Estimates for ideal, clean interfaces

{"formula": "cubic scandium trialuminide (110)/rhombohedral RbTmS2(0001) junction", "xc": "surrogate r²SCAN+rVV10", "remark": "this method failed a lab check: work of separation", "work of separation [J/m²]": 0.28}
{"formula": "F-43m AlP(111)A on R-3m KHoS2(0001)", "xc": "surrogate r²SCAN+rVV10", "work of separation [J/m²]": 0.34}
{"formula": "hexagonal scandium diboride (0001)/δ-NbN(100) junction", "xc": "surrogate r²SCAN+rVV10", "work of separation [J/m²]": 3.81}
{"formula": "trigonal Sb2Te(0001)/tetragonal manganese aluminum (001) junction", "xc": "surrogate r²SCAN+rVV10", "work of separation [J/m²]": 1.67}
{"formula": "P6422 TaSi2(10-10) on Immm Nb3B4(001)", "xc": "surrogate r²SCAN+rVV10", "work of separation [J/m²]": 4.08}
{"formula": "I4/mmm NbGa3(112) on Pm-3n Nb3Te(110)", "xc": "surrogate r²SCAN+rVV10", "work of separation [J/m²]": 4.15}
{"formula": "FeB-type zirconium monogermanide (001)/orthorhombic Pt3Ge2(100) junction", "xc": "surrogate r²SCAN+rVV10", "work of separation [J/m²]": 3.16}
{"formula": "titanium dioxide (110) (brookite type)/scandium(0001) interface", "xc": "surrogate r²SCAN+rVV10", "remark": "this method failed a lab check: a work of adhesion's change between two substrates", "work of separation [J/m²]": 3.55}
{"formula": "Pm-3m TiTc(111) on Pm-3m NdCd(110)", "xc": "surrogate r²SCAN+rVV10", "work of separation [J/m²]": 3.4}
{"formula": "fluorite-type nickel disilicide (111)/tetragonal cadmium silicon arsenide (110) junction", "xc": "surrogate r²SCAN+rVV10", "remark": "this method failed a lab check: work of separation", "work of separation [J/m²]": 1.16}
{"formula": "Cmc21 SrBi2Ta2O9(100) on Pm-3m PbTiO3(100)", "xc": "surrogate r²SCAN+rVV10", "work of separation [J/m²]": 1.63}
{"formula": "Cmcm SrSn(010) on P21/m HfTe3(001)", "xc": "surrogate r²SCAN+rVV10", "work of separation [J/m²]": 0.97}
{"formula": "hexagonal rhenium(0001)/tetragonal dicobalt boride (101) junction", "xc": "surrogate r²SCAN+rVV10", "work of separation [J/m²]": 5.2}
{"formula": "trigonal nickel ditelluride (0001)/monoclinic Nb2Se(001) junction", "xc": "surrogate r²SCAN+rVV10", "work of separation [J/m²]": 0.8}
{"formula": "P-3m1 SrZn2P2(0001) on R-3 CrI3(0001)", "xc": "surrogate r²SCAN+rVV10", "work of separation [J/m²]": 0.43}
{"formula": "P-3m1 SrMg2Sb2(0001) on Fm-3m Na2S(111)", "xc": "surrogate r²SCAN+rVV10", "work of separation [J/m²]": 1.04}